Estimates from a network trained on simulations for known or invented materials:

ML-r²SCAN gives amorphous Fe59Co26Zr15 (remark: a learned potential made the glass) a density of 7.75 g/cm³.